| Crystal | Symmetry | Method | Shear modulus [GPa] |
|---|---|---|---|
| Ti4Be3ZnC2 | P4/m | ML-DFT (r2SCAN) | 125 |
| Ba15Br6N5Cl9 | I4_1/amd | ML-DFT (r2SCAN) | 14.6 |
| Sr6P3F | Cmc21 | ML-r2SCAN+rVV10 | 13.0 |
| La8SiTe7 | Fm-3m | ML-r2SCAN+rVV10 | 30.0 |
| Bi5InLa2 | Cmmm | ML-r2SCAN+rVV10 | 15.5 |
| HgPd5P | P4/mmm | ML-DFT (r2SCAN) | 51 |
| Y2SrSe4 | Pnma | ML-r2SCAN+rVV10 | 30.1 |
| Cu6In2Ti9Ta4O35 | C2/c | ML-r2SCAN+U | 67 |